Li4S3Sb2Se8Tl4 in R3m; ML-hybrid DFT (HSE06); predicted energy gap 0.80 eV
B4NbPt3Ru5Zr2 in R3m; ML-DFT (r2SCAN); shear modulus 126 GPa
(001)-oriented B4Fe4Sm surface in P4_2/n; ML-DFT (r2SCAN); workfunction 3.54 eV
magnesium fluoride (101)/tin selenide (100) (Pnma), fit 2; ML-r²SCAN+rVV10 (remark: this method failed a lab check); separation work 0.26 J/m²
CaMg9Sr2 in R-3m; ML-DFT (r2SCAN); ω_p 4.27 eV
F8Sr2Y in P-1; ML-PBEsol+U; optical dielectric constant 2.95
KTlSrCl6 in P-31c; ML-r²SCAN+rVV10; effective mass of holes 13.0 m₀
CdCu2Po4Sn in I-42m; ML-r²SCAN+rVV10; predicted energy gap 0.00 eV